{"formula": "AlAs1−xSbx (x = 0.6875)/In0.8125Al0.1875As0.25P0.75 on GaSb(001)", "xc": "ML-HSE06+SOC", "remark": "this method failed a lab check", "electron barrier from the first layer into the second [eV]": -0.63}
{"formula": "AlAs0.25P0.6875Sb0.0625/AlxGa1−xP (x = 0.375) on GaP(110)", "xc": "ML-HSE06+SOC", "remark": "this method failed a lab check", "electron barrier from the first layer into the second [eV]": 0.50}
{"formula": "Si1−xGex (x = 0.09375)/Si on Si0.5Ge0.5(001)", "xc": "ML-HSE06+SOC", "remark": "this method failed a lab check", "electron barrier from the first layer into the second [eV]": -0.07}
{"formula": "In0.3125Al0.6875As0.875Sb0.125/InxAl1−xP (x = 0.8125) on InP(001)", "xc": "ML-HSE06+SOC", "remark": "this method failed a lab check", "electron barrier from the first layer into the second [eV]": -0.22}
{"formula": "In0.375Al0.625As0.625Sb0.375/InxAl1−xSb (x = 0.125) on InP(001)", "xc": "ML-HSE06+SOC", "remark": "this method failed a lab check", "electron barrier from the first layer into the second [eV]": 0.01}
{"formula": "InxAl1−xAs (x = 0.5)/AlAs1−xPx (x = 0.3125) on InP(001)", "xc": "ML-HSE06+SOC", "remark": "this method failed a lab check", "electron barrier from the first layer into the second [eV]": -0.06}
{"formula": "ZnTe/In0.1875Al0.3125Ga0.5Sb on MgS0.0625Te0.9375(001)", "xc": "ML-HSE06+SOC", "remark": "this method failed a lab check", "electron barrier from the first layer into the second [eV]": -0.41}
{"formula": "In0.5625Al0.4375As0.3125Sb0.6875/AlxGa1−xSb (x = 0.375) on GaSb(001)", "xc": "ML-HSE06+SOC", "remark": "this method failed a lab check", "electron barrier from the first layer into the second [eV]": 0.33}
{"formula": "Al0.125Ga0.875As0.625Sb0.375/InxAl1−xP (x = 0.9375) on GaAs(001)", "xc": "ML-HSE06+SOC", "remark": "this method failed a lab check", "electron barrier from the first layer into the second [eV]": -0.27}
{"formula": "In0.125Al0.4375Ga0.4375As/CdxMg1−xSe (x = 0.0625) on Zn0.25Cd0.75Se(001)", "xc": "ML-HSE06+SOC", "remark": "this method failed a lab check", "electron barrier from the first layer into the second [eV]": 0.36}
{"formula": "InxAl1−xAs (x = 0.6875)/GaAs1−xSbx (x = 0.625) on InP(110)", "xc": "ML-HSE06+SOC", "remark": "this method failed a lab check", "electron barrier from the first layer into the second [eV]": 0.26}
{"formula": "AlxGa1−xP (x = 0.3125)/ZnSe on GaAs(001)", "xc": "ML-HSE06+SOC", "remark": "this method failed a lab check", "electron barrier from the first layer into the second [eV]": 0.07}